Machine-learning estimates, not calculations

## α-gallium nitride, complex of substitutional arsenic on the nitrogen site and a chromium interstitial
surrogate HSE06 hybrid DFT results
pairing energy ((As(N)-Cr(i)) (q = +3) from As(N) (q = 0) + Cr(i) (q = +3), isolated defects minus complex): 0.44 eV

## fluorite-type calcium fluoride, Vac(Ca)-mediated Y(Ca) diffusion, singly negative
surrogate r2SCAN meta-GGA results
migration barrier: 2.82 eV

## corundum (alumina), complex of substitutional bromine on the oxygen site and substitutional phosphorus on the oxygen site
ML-HSE06 hybrid DFT results
remark: shallow levels aren't counted
E(2+/3+) - E_VBM: 1.62 eV

## diamond cubic silicon (space group Fd-3m), complex of a substitutional silver dopant and a substitutional tin dopant
estimated HSE06 hybrid DFT results
remark: shallow levels aren't counted
E(0/+) - E_VBM: 0.2 eV